crystal & functional & Schottky barrier to the conduction band [eV] \\
\hline
film of Zn(0001) on matlockite-type LaOBr(001) & ML-r²SCAN+rVV10 with HSE06 band edges & 1.53 \\